Estimates from a network trained on simulations for possibly hypothetical materials (not first-principles results):

* monoclinic NaCa₂B₂H₁₁ (Pm, monoclinic): ML-r2SCAN + SOC spin-splitting energy ΔE (CB) 0.0 meV